ML estimates for possibly hypothetical materials (not simulated directly):

formula  space group  case  method  remark  result
trigonal In2 Ni3(10-10) slab  P-3m1, no. 164  -  ML-r2SCAN  -  work function 4.34 eV
monoclinic Rh1 S4 Sb1  C2/m, no. 12  -  ML-r2SCAN and r2SCAN+rVV10  -  static relative permittivity 13.8
melt-quenched amorphous Si0.7Lu0.3O1.233N0.411  -  -  ML-r2SCAN+rVV10  a learned potential made the glass  modulus of elasticity in tension 110 GPa
monoclinic Gd1 Li2 N1 O3 Si1  Cm, no. 8  Vac_O migration, ion charge: -2, path: the easiest  ML-r2SCAN on a learned potential's paths  -  diffusion barrier 0.86 eV